# ML estimates (not first-principles results)

[ML-DFT-r2SCAN] Ba₃Nb₂O₈ [#15]: mean electron mass = 2.37 m_e
[ML-DFT-r2SCAN] Pd₅AgAs [#123] (remark: without LO-TO splitting): top optical phonon = 234 cm-1
[ML-r²SCAN+rVV10] CaZnSe₂S₂ [#5], (110) surface, from the bulk band edges: ionization energy = 5.66 eV
[ML-DFT-r2SCAN] CaTl2Ni2Pd6 [C2221]: plasma frequency = 2.99 eV
[ML-r²SCAN+rVV10] amorphous Zr52Si36Y12 oxide (remark: a learned potential made the glass): formation energy = -3.42 eV/atom
[ML-DFT-r2SCAN] ScCo₃B₂ [#191]: predicted band gap = 0.00 eV
[ML-r²SCAN+rVV10] AgMnGaS₃ [#8], (010) surface: ionization energy = 5.95 eV
[ML-DFT-r2SCAN] Ca2NaF8 [C2/m] (remark: without LO-TO splitting): top optical phonon = 544 cm-1
[ML-r²SCAN+rVV10 with HSE06 band edges] C (110) (Fd-3m) contacted by Na (110) (Im-3m), lattice match 2 (remark: this method failed a lab check): electron barrier = 3.92 eV
[ML-r²SCAN+U+rVV10] Cs₃TiCl₆ [#15]: energy of formation = -2.22 eV/atom
[ML-r²SCAN+rVV10 with HSE06 band edges] Pb (001) deposited on CaF₂ (111) (fluorite type): electron barrier = 3.69 eV
[ML-DFT-r2SCAN] Ta7CoSi8Ru6 [P6/m]: plasma frequency = 1.96 eV